Surrogate-model predictions

Vanadium migration by the interstitial mechanism in Si2N2O in Cmc21 (orthorhombic, charge +1) was studied in ML-r2SCAN meta-GGA, where its migration barrier equals 0.52 eV.
Within ML-HSE06 hybrid DFT, the Sr-Al pair (Sr_B–Al_B) in cubic boron arsenide is found to have a binding energy (positive if they attract) (between neutral defects) of 0.14 eV.
The Zn-S pair (Zn_Si–S_Ge) in zinc-blende SiGe in F4̄3m (an ordered alloy) was studied in surrogate HSE06 hybrid DFT, where its binding energy (positive if they attract) (Fermi level at the valence band's top) equals 1.65 eV.
The Cu-C pair (Cuᵢ–C_Hf) in monoclinic hafnium oxide in P2₁/c was studied in ML-predicted HSE06 hybrid DFT, where its binding energy (positive if they attract) (C_Hf(+1) + Cu_i(+2) → C_Hf–Cu_i(+3)) equals 1.49 eV.